{"compound": "Sr2GaRh3Al4", "space_group": "P-4m2", "method": "ML-r2SCAN", "Im ε_inter at ħω = 1.5 eV": 20}
{"compound": "monoclinic VTi5N4", "space_group": "C2/m, #12", "method": "ML-r2SCAN", "Im ε_inter at ħω = 1.5 eV": 28}
{"compound": "monoclinic Cr5ZnB2", "space_group": "P2/c, #13", "method": "ML-r2SCAN", "Im ε_inter at ħω = 1.5 eV": 32}
{"compound": "tetragonal Pd2MgRh3Ga4", "space_group": "P-4m2, #115", "method": "ML-r2SCAN", "Im ε_inter at ħω = 1.5 eV": 19}
{"compound": "orthorhombic Pd6Pt5Sn", "space_group": "Immm, #71", "method": "ML-r2SCAN", "Im ε_inter at ħω = 1.5 eV": 31}
{"compound": "NbVPdCu", "space_group": "Pmmm", "method": "ML-r2SCAN", "Im ε_inter at ħω = 1.5 eV": 34}
{"compound": "tetragonal Cr3Ni3Pd", "space_group": "I4/mmm, #139", "method": "ML-r2SCAN", "Im ε_inter at ħω = 1.5 eV": 32}
{"compound": "tetragonal Ba14Yb2Hf14TlSn7", "space_group": "P42/mnm, #136", "method": "ML-r2SCAN", "Im ε_inter at ħω = 1.5 eV": 18}
{"compound": "monoclinic TbInFe6Pd27", "space_group": "Pm, #6", "method": "ML-r2SCAN", "Im ε_inter at ħω = 1.5 eV": 35}
{"compound": "orthorhombic Ca3Au3In", "space_group": "Pnma, #62", "method": "ML-r2SCAN", "Im ε_inter at ħω = 1.5 eV": 18}
{"compound": "orthorhombic Ba2Au3Ge", "space_group": "Pmm2, #25", "method": "ML-r2SCAN", "Im ε_inter at ħω = 1.5 eV": 17}
{"compound": "Mg4Au3", "space_group": "R-3m", "method": "ML-r2SCAN", "Im ε_inter at ħω = 1.5 eV": 29}
{"compound": "monoclinic Y3NiAu", "space_group": "C2/m, #12", "method": "ML-r2SCAN", "Im ε_inter at ħω = 1.5 eV": 22}
{"compound": "cubic Mg2CoGe", "space_group": "F-43m, #216", "method": "ML-r2SCAN", "Im ε_inter at ħω = 1.5 eV": 21}
{"compound": "tetragonal Hf4PdAu", "space_group": "P4/mmm, #123", "method": "ML-r2SCAN", "Im ε_inter at ħω = 1.5 eV": 24}
{"compound": "cubic Y2IrGe2", "space_group": "F-43m, #216", "method": "ML-r2SCAN", "Im ε_inter at ħω = 1.5 eV": 14}
{"compound": "cubic NbAgAuIn", "space_group": "F-43m, #216", "method": "ML-r2SCAN", "Im ε_inter at ħω = 1.5 eV": 20}
{"compound": "rhombohedral Sc3Ti3Mn3Sn4C4", "space_group": "R3, #146", "method": "ML-r2SCAN", "Im ε_inter at ħω = 1.5 eV": 21}
{"compound": "SbAl3Te4", "space_group": "Immm", "method": "ML-r2SCAN+rVV10", "Im ε_inter at ħω = 1.5 eV": 7}
{"compound": "trigonal BaNa4Ni9Bi8", "space_group": "P3m1, #156", "method": "ML-r2SCAN", "Im ε_inter at ħω = 1.5 eV": 14}
{"compound": "LaCuAgSi2", "space_group": "I-4m2", "method": "ML-r2SCAN", "Im ε_inter at ħω = 1.5 eV": 18}
{"compound": "tetragonal Hf5Ni2Ge", "space_group": "I4/mcm, #140", "method": "ML-r2SCAN", "Im ε_inter at ħω = 1.5 eV": 27}
{"compound": "monoclinic Hf5ZrIn4", "space_group": "C2, #5", "method": "ML-r2SCAN", "Im ε_inter at ħω = 1.5 eV": 23}
{"compound": "Pu3Cr10CoNi6", "space_group": "Cmmm", "method": "ML-r2SCAN", "Im ε_inter at ħω = 1.5 eV": 32}